Estimates, from a fitted model

ML-estimated energy gap [eV]:
Bi2Te1.8S1.2: 0.25
Ga3 Na1 Sr3 Te9 Zn1: 1.4
CsGa(SiSe3)2: 2.7
Li0.94Na0.06TaO3: 4.5
Si2Ba0.2Sr0.8VO7 (Cmcm): 3.1
Ce2 Mg1 Se4 (Fd-3m): 2.2
Hg3 Rb2 Te4: 1.6
Ge0.99Sn0.01Se2: 2.3
Bi0.95Er0.05FeO3: 2.3
LiV4Ag11O16: 2.1
La0.5Y0.5ZnPO: 1.7
CdSiAg2Te4: 1.4
Cu1.85Zn1.1Ge0.02Sn0.98S4.1: 1.5
K0.9Rb2.1Ta2AsS11: 2.2
La1 Rb1 Se3: 1.9
Pd1 S6 V2 (C2/m): 0.52
BAs0.8P0.2: 1.9
Ca5 F1 La3 O9: 5.5
Sr3Nb2ZnO9 (P-3m1): 3.8
O2 P1 Sr1 Ta1: 1.3
Cd4 I3 N2: 2.1
Cl2 Ir1 O1: 1.2
S3 Te1: 2.0
Rb0.8Na0.2Br: 6.7
Cs2 Hg3 S8 Sn2: 2.6
KTiAg3Te4: 1.3
As1 N3 Zn2 (P63mc): 2.8
Ba1 Cu2 Se11 Ta2: 1.2
InAgMo0.6W1.4O8: 2.9
K7N4Ta: 1.6
AsOBr0.4I0.6: 2.5
As2 Cs2 S10 Sn3: 2.4